Calculated results with some random noise added

compound; system; method; remark; transition level above valence band (+2/0) [eV]
GaN; Ge–S complex (GeGa–SN); approximate HSE; at or just beyond a band edge in HSE06; 3.1